ML estimates for real and hypothetical materials (not first-principles results).

With ML-r2SCAN+rVV10 with HSE06 band edges, we obtain for monolayer WSSe (S side down) on Rh(100) (remark: this method failed a lab check) an electron barrier of 0.80 eV.
Calculations on 1L Sb₂Te₃ contacted by Cr(110) with ML-r2SCAN+rVV10 with HSE06 band edges (remark: this method failed a lab check) yield an electron barrier of -0.23 eV.
Calculations on 1L Sb₂Te₃ contacted by NiAl(110) with ML-r2SCAN+rVV10 with HSE06 band edges (remark: this method failed a lab check) yield an electron barrier of -0.26 eV.
With ML-r2SCAN+rVV10 with HSE06 band edges, we obtain for 1L PdS₂ contacted by Sb(011̄2) (remark: this method failed a lab check) an electron barrier of 0.48 eV.
With ML-r2SCAN+rVV10 with HSE06 band edges, we obtain for 1L InSe contacted by Pd(110) (remark: this method failed a lab check) an electron barrier of 0.66 eV.
With ML-r2SCAN+rVV10 with HSE06 band edges, we obtain for 1L SnSe₂ contacted by Cu(100) (remark: this method failed a lab check) an electron barrier of 0.14 eV.
With ML-r2SCAN+rVV10 with HSE06 band edges, we obtain for 1L MoSe₂ contacted by ZrC(100) (remark: this method failed a lab check) an electron barrier of 0.34 eV.
Calculations on 1L WS₂ contacted by NbS₂ with ML-r2SCAN+rVV10 with HSE06 band edges (remark: this method failed a lab check) yield an electron barrier of 1.98 eV.
Calculations on 1L ZrSe₃ contacted by Ru(112̄0) with ML-r2SCAN+rVV10 with HSE06 band edges (remark: this method failed a lab check) yield an electron barrier of 0.18 eV.
Calculations on monolayer MoTe2 on Pt(110) with ML-r2SCAN+rVV10 with HSE06 band edges (remark: this method failed a lab check) yield an electron barrier of 0.81 eV.
With ML-r2SCAN+rVV10 with HSE06 band edges, we obtain for 1L ZrSe₂ contacted by TiC(100) (remark: this method failed a lab check) an electron barrier of 0.25 eV.
With ML-r2SCAN+rVV10 with HSE06 band edges, we obtain for monolayer GeSe on ZrTe2 (remark: this method failed a lab check) an electron barrier of 1.64 eV.
Calculations on 1L InSe contacted by V(110) with ML-r2SCAN+rVV10 with HSE06 band edges (remark: this method failed a lab check) yield an electron barrier of 0.95 eV.
Calculations on 1L MoTe₂ contacted by ZrSiSe with ML-r2SCAN+rVV10 with HSE06 band edges (remark: this method failed a lab check) yield an electron barrier of 1.16 eV.
Calculations on 1L PbI₂ contacted by TaN(110) with ML-r2SCAN+rVV10 with HSE06 band edges (remark: this method failed a lab check) yield an electron barrier of 1.04 eV.
With ML-r2SCAN+rVV10 with HSE06 band edges, we obtain for 1L WSi₂N₄ contacted by Ca₂N (remark: this method failed a lab check) an electron barrier of 0.20 eV.
Calculations on monolayer BiOI on Au(100) with ML-r2SCAN+rVV10 with HSE06 band edges (remark: this method failed a lab check) yield an electron barrier of -0.31 eV.
With ML-r2SCAN+rVV10 with HSE06 band edges, we obtain for 1L GeSe contacted by Au(111) (remark: this method failed a lab check) an electron barrier of 1.18 eV.
With ML-r2SCAN+rVV10 with HSE06 band edges, we obtain for 1L ZrNCl contacted by Tl(101̄0) (remark: this method failed a lab check) an electron barrier of 0.13 eV.
Calculations on monolayer HfS2 on Ir(110) with ML-r2SCAN+rVV10 with HSE06 band edges (remark: this method failed a lab check) yield an electron barrier of 0.60 eV.
Calculations on 1L GaTe contacted by Rh(100) with ML-r2SCAN+rVV10 with HSE06 band edges (remark: this method failed a lab check) yield an electron barrier of 0.90 eV.
With ML-r2SCAN+rVV10 with HSE06 band edges, we obtain for 1L GaS contacted by Ag(110) (remark: this method failed a lab check) an electron barrier of 0.39 eV.
With ML-r2SCAN+rVV10 with HSE06 band edges, we obtain for monolayer HfS2 on Ru(0001) (remark: this method failed a lab check) an electron barrier of 0.41 eV.
With ML-r2SCAN+rVV10 with HSE06 band edges, we obtain for monolayer ZrS3 on In(101) (remark: this method failed a lab check) an electron barrier of 0.04 eV.